tetragonal Fe8Pu6SiGe6 (space group P4/mbm, No. 127) by ML-r²SCAN -> C11 141 GPa
CaCoGe (space group P4/nmm) by ML-r2SCAN+rVV10 -> C11 142 GPa
tetragonal Mg2Co3PPd11 (space group P4/mmm, No. 123) by ML-r²SCAN -> C11 225 GPa
hexagonal tungsten gold carbide WAu2C (space group P6222, No. 180) by ML-r²SCAN -> C11 309 GPa
GdZn12 (space group I4/mmm) by ML-r²SCAN -> C11 188 GPa
tetragonal intermetallic Pd6BaZn (space group P4/mmm, No. 123) by ML-r²SCAN -> C11 140 GPa
tetragonal intermetallic Ti4PdAg (space group P4/mmm, No. 123) by ML-r²SCAN -> C11 219 GPa
monoclinic PdIrNi4Mg4Ca3 (space group Cm, No. 8) by ML-r²SCAN -> C11 108 GPa
cubic lithium chromium strontium selenide LiCr4SrSe8 (space group F-43m, No. 216) by ML-r²SCAN -> C11 74 GPa
tetragonal chromium hafnium nitride CrHfN2 (space group P4/mmm, No. 123) by ML-r²SCAN -> C11 510 GPa
hexagonal Ta2CBi (space group P63/mmc, No. 194) by ML-r²SCAN -> C11 242 GPa
monoclinic Ni2CoTeSe12 (space group C2/m, No. 12) by ML-r2SCAN+rVV10 -> C11 67 GPa
tetragonal Ag2Zn3Mg10Sr2Ba3 (space group P42/mmc, No. 131) by ML-r²SCAN -> C11 48 GPa
monoclinic lanthanum yttrium oxide LaYO5 (space group C2, No. 5) by ML-r²SCAN -> C11 187 GPa
hexagonal intermetallic LaPt3Cu2 (space group P6/mmm, No. 191) by ML-r²SCAN -> C11 258 GPa
BaPdF5 (space group P212121) by ML-r2SCAN+U and HSE06 -> C11 64 GPa
Cr2Ni3Ru3 (space group Pmmm) by ML-r²SCAN -> C11 336 GPa
orthorhombic rhenium iron boride ReFe6B3 (space group Imm2, No. 44) by ML-r²SCAN -> C11 381 GPa
monoclinic Ru2USe4S2 (space group P21, No. 4) by ML-r2SCAN+rVV10 -> C11 169 GPa
η-Ni2Nb4C by ML-r²SCAN -> C11 365 GPa
rhombohedral Ni2SiO4 (space group R-3, No. 148) by ML-r2SCAN+U -> C11 315 GPa
monoclinic NH7MgP2O8 (space group P21/c, No. 14) by ML-r2SCAN+rVV10 -> C11 94 GPa
orthorhombic Hf3ZnSi2Ru6Rh3 (space group Ibam, No. 72) by ML-r²SCAN -> C11 371 GPa
orthorhombic indium oxide In2O (space group Cmcm, No. 63) by ML-r²SCAN -> C11 80 GPa
cubic samarium aluminum oxide SmAlO3 (space group Pm-3m, No. 221) by ML-r²SCAN -> C11 413 GPa
TbCu4Al8 (space group I4/mmm) by ML-r²SCAN -> C11 216 GPa
monoclinic iron chromium vanadium oxide FeCr2VO6 (space group Pc, No. 7) by ML-r2SCAN+U -> C11 347 GPa
tetragonal Ru3V3S8O4 (space group I-4c2, No. 120) by ML-r²SCAN -> C11 188 GPa
Ruddlesden-Popper Zr2Ba3S7 (space group I4/mmm, No. 139) by ML-r²SCAN -> C11 141 GPa
tetragonal BeGe2B2O8 (space group I41/acd, No. 142) by ML-r²SCAN -> C11 455 GPa
SrZn2SnGe (space group I4mm) by ML-r²SCAN -> C11 97 GPa
monoclinic hafnium iridium germanide Hf2IrGe (space group P21/m, No. 11) by ML-r²SCAN -> C11 247 GPa